Surrogate-model predictions

{"compound": "film of C49 HfGe2(010) on tetragonal Pd4Se(110)", "method": "ML-r²SCAN+rVV10", "work of separation [J/m²]": 3.78}
{"compound": "film of fcc Cu(110) on trigonal GeO2(01-11)", "method": "ML-r²SCAN+rVV10", "remark": "this method failed a lab check: work of separation", "work of separation [J/m²]": 2.24}
{"compound": "Pnma PtSi(101) on P-6m2 ZrTe(10-11)", "method": "ML-r²SCAN+rVV10", "work of separation [J/m²]": 2.51}
{"compound": "P42/mnm Ti2N(110) on I4/mmm Rb2HgO2(110)", "method": "ML-r²SCAN+rVV10", "remark": "this method failed a lab check: work of separation", "work of separation [J/m²]": 2.11}
{"compound": "film of pyrochlore Bi2Ir2O7(111) on cubic LuRh2(100)", "method": "ML-r²SCAN+rVV10", "work of separation [J/m²]": 3.26}
{"compound": "film of TaN(10-11) (P-6m2) on TiSi2(001) (Cmcm)", "method": "ML-r²SCAN+rVV10", "work of separation [J/m²]": 3.64}
{"compound": "film of hexagonal YGa2(11-20) on β-Co(111)", "method": "ML-r²SCAN+rVV10", "work of separation [J/m²]": 3.24}
{"compound": "Cr(110)/scheelite-type CaMoO4(001)", "method": "ML-r²SCAN+rVV10", "remark": "this method failed a lab check: a work of adhesion's change between two substrates", "work of separation [J/m²]": 1.86}
{"compound": "P63/mmc Ho(10-10) on P4/nmm LaOCl(001)", "method": "ML-r²SCAN+rVV10", "remark": "this method failed a lab check: work of separation", "work of separation [J/m²]": 0.57}
{"compound": "film of L12-ordered CuAu3(100) on hexagonal Ti2GaC(0001)", "method": "ML-r²SCAN+rVV10", "work of separation [J/m²]": 4.29}
{"compound": "film of cubic MgAu(111) on β-Ta2N(0001)", "method": "ML-r²SCAN+rVV10", "work of separation [J/m²]": 3.12}
{"compound": "Im-3m Mo(100) on I4/mmm TiAl3(001)", "method": "ML-r²SCAN+rVV10", "work of separation [J/m²]": 4.23}
{"compound": "film of rhombohedral perovskite LaCuO3(11-20) on tetragonal MnPd(101)", "method": "ML-r²SCAN+rVV10", "work of separation [J/m²]": 3.68}
{"compound": "film of CsCl-type HoRh(110) on Nowotny–Juza LiZnN(110)", "method": "ML-r²SCAN+rVV10", "remark": "this method failed a lab check: work of separation", "work of separation [J/m²]": 2.85}
{"compound": "film of cubic HfW2(110) on rhombohedral InF3(10-14)", "method": "ML-r²SCAN+rVV10", "remark": "this method failed a lab check: work of separation", "work of separation [J/m²]": 3.15}
{"compound": "film of cubic Laves phase MgCu2(110) on cubic PbF2(110)", "method": "ML-r²SCAN+rVV10", "remark": "this method failed a lab check: work of separation", "work of separation [J/m²]": 1.23}
{"compound": "film of face-centered cubic Pd(111) on CrSi2-type TaGe2(10-11)", "method": "ML-r²SCAN+rVV10", "work of separation [J/m²]": 3.81}
{"compound": "Pm-3m ScRh3(110) on Ibam SiS2(010)", "method": "ML-r²SCAN+rVV10", "remark": "this method failed a lab check: work of separation", "work of separation [J/m²]": 1.84}
{"compound": "film of A15 Cr3Si(110) on cubic Rb2Se(110)", "method": "ML-r²SCAN+rVV10", "remark": "this method failed a lab check: work of separation", "work of separation [J/m²]": 1.04}
{"compound": "film of hexagonal AlB2(0001) on tetragonal LaOF(101)", "method": "ML-r²SCAN+rVV10", "remark": "this method failed a lab check: work of separation", "work of separation [J/m²]": 1.22}
{"compound": "film of cubic MgAl2O4(100) on tetragonal SnF4(001)", "method": "ML-r²SCAN+rVV10", "work of separation [J/m²]": 2.16}
{"compound": "film of hexagonal TiB2(10-11) on body-centered cubic Na(110)", "method": "ML-r²SCAN+rVV10", "work of separation [J/m²]": 1.35}
{"compound": "film of monoclinic V2Se9(110) on rhombohedral LaCuO2(01-12)", "method": "ML-r²SCAN+rVV10", "work of separation [J/m²]": 0.52}
{"compound": "film of A15 Nb3Te(100) on tetragonal TiGa3(001)", "method": "ML-r²SCAN+rVV10", "work of separation [J/m²]": 3.31}